Properties predicted by machine learning for possibly hypothetical materials (not calculations).

Calculations on ScGePtZn (Ima2) with ML-r2SCAN yield a shear modulus μ of 53 GPa. With ML-r2SCAN+U, we obtain for cubic Mg6ZrO8 (Fm-3m, No. 225) a shear modulus μ of 94 GPa. With ML-r2SCAN, we obtain for CaMgAlPN4 (I-4) a shear modulus μ of 87 GPa. With ML-r2SCAN, we obtain for Sr3Au4Sn4 (Immm) a shear modulus μ of 22.1 GPa.